{"formula": "Sn12Ru4Sr", "sg": "Im-3", "xc": "ML-r2SCAN", "average linear thermal expansion coefficient at room temperature [ppm/°C]": 9.9}
{"formula": "praseodymium oxybromide (PrOBr)", "sg": "P4/nmm", "case": "Br-site Se", "xc": "ML-HSE06", "remark": "further charges may be stable; 4f levels left out", "(0/-) defect level above the top of the valence band [eV]": 1.83}
{"formula": "Ba2AuSn3", "sg": "Fmmm", "xc": "ML-r2SCAN", "heat of formation [eV per atom]": -0.76}
{"formula": "non-crystalline Ge–Sr–O (27.5 at.% Ge, 8.7 at.% Sr and 63.8 at.% O)", "xc": "an ML model of a learned potential", "ρ_mass [g cm⁻³]": 3.76}
{"formula": "VTi20N14", "sg": "P-3m1", "xc": "ML-PBEsol", "B0 [GPa]": 227}
{"formula": "MgZnInAgSe4", "sg": "P1", "case": "In on Mg's site", "xc": "ML-r2SCAN+rVV10 with HSE06 band edges", "remark": "further charges may be stable", "(+/0) defect level above the top of the valence band [eV]": 1.86}
{"formula": "C10H15NO2S", "sg": "P21", "xc": "ML-r2SCAN+rVV10", "hole effective mass mh* [mₑ]": 9.7}
{"formula": "Ir19Co3Cr3Al2", "sg": "P-3m1", "xc": "ML-r2SCAN", "shear elastic modulus [GPa]": 181}
{"formula": "β-Al0.5In0.5GaO3/β-AlGaO3 on β-Al1.25Ga0.75O3(010)", "xc": "an ML model of a dielectric-dependent hybrid + spin-orbit coupling", "remark": "this method failed a lab check", "CBM of β-AlGaO3 relative to β-Al0.5In0.5GaO3 [eV]": 1.41}
{"formula": "Ba3RuO5", "sg": "Immm", "xc": "ML-r2SCAN", "remark": "without LO-TO splitting", "highest-frequency Γ mode without LO–TO splitting [cm-1]": 634}
{"formula": "Pd2B on ZnS(110)", "xc": "ML-r2SCAN with HSE06 band edges", "remark": "this method failed a lab check", "n-type SBH [eV]": 1.54}
{"formula": "ordered Te0.5S0.5AsPd6", "sg": "P4/mmm", "xc": "ML-r2SCAN", "plasma energy ħω_p [eV]": 3.40}